Read every value below as a machine-learned estimate of what the stated method would give, not as a calculation or measurement. Some random noise has been added.

[surrogate HSE06] The binding energy for Zr on a host lattice site with a single B atom replacing Ge as its nearest neighbour in Ge (Fd-3m) (remark: all defects neutral) is 1.0 eV.
Note on substitutional Ag and the Cr-on-Si substitution side by side in Si: pair binding strength (energy by which the neutral pair lies below its separate neutral constituents) with surrogate HSE06 is about 0.37 eV.
For the binding energy of the nearest-neighbour pair of a substitutional Sb atom and interstitial Zn in Si (Fd-3m) (remark: all defects neutral), surrogate HSE06 yields 0.4 eV.
Property: neutral-pair binding energy; system: one Nb atom in place of a host Ge atom as a nearest neighbour of a single Ba atom replacing Ge in germanium; surrogate HSE06 value: 2.9 eV.
The surrogate HSE06 result for the pair stabilization energy (energy saved by combining two neutral defects into a neutral complex) of a defect pair in Ge with the Mn_i defect next to the Pt-on-Ge substitution is 1.66 eV.
The predicted pairing energy (isolated neutral defects minus neutral pair, positive if bound) for the nearest-neighbour pair of an extra Li atom between lattice sites and interstitial W in Si (Fd-3m), using surrogate HSE06, is 0.6 eV.
This section concerns Ge with an interstitial Al atom sitting right next to Mn occupying one Ge site, whose binding energy (separated minus paired, all defects neutral) in surrogate HSE06 is 2.4 eV.
